Surrogate-model predictions

## Nb3S4 (10-10)/Pt2Si3 (0001)
ML-r2SCAN+rVV10 results
work of interfacial separation: 1.81 J/m2

## BiF3 (010)/hexagonal GaN (10-10)
ML-r2SCAN+rVV10 results
work of interfacial separation: 1.14 J/m2

## I4/mmm ZrAl3(101) on Pm-3m AuZn(110)
ML-r2SCAN+rVV10 results
work of interfacial separation: 2.68 J/m2

## SiSe2 (010)/InGaAs2 (100) [zincblende (110)]
ML-r2SCAN+rVV10 results
work of interfacial separation: 0.21 J/m2